Estimates, from a fitted model

# ML-estimated electrical resistivity [μΩ cm]; ML-estimated formation enthalpy [eV/atom]
SnPtBi | 59 -0.38
Eu0.6Ba0.4B6 | 298 -0.49
CsNi₂As₂ | 82 -0.46
Hf₂GeC | 34.6 -0.9
Li₂MgAl | 12.5 -0.14
Mg2.98S0.02Au | 15.2 -0.37
SrSi₉Fe₂ | 164 -0.26
V2GeSi | 64 -0.43
Mn₂Ge | 227 -0.18
ErGe₃Sr (I4mm) | 60 -0.69
CaAu₀.₆₂Cu₀.₃₈As | 97 -0.8
Ca₂Ga₉Ir₃ | 69 -0.56
Ag₂Si | 21.7 0.08
YbNi₂B₂N₀.₉₂S₀.₀₈ | 53 -0.75
Ir₀.₉₉Ru₀.₀₁In₃ | 564 -0.28
Sr₂Ca₃Cu₉As₇ | 74 -0.65
In₂FeTe | 262 -0.14
HfAuS | 92 -1.0
Ba8Hf2Se | 181 -0.34
PrAl₀.₉₄Si₁.₀₆ | 58 -0.71
GdAg₀.₉₁Cu₀.₀₉Sb₂ | 53 -0.70
Ni₄P | 50 -0.36
CrCoC | 113 -0.06